Task: estimate the ML-r2SCAN+rVV10 result for amorphous Sb12Zr50As38 (remark: a learned potential made the glass).
Answer: density (d) 6.35 g/cm^3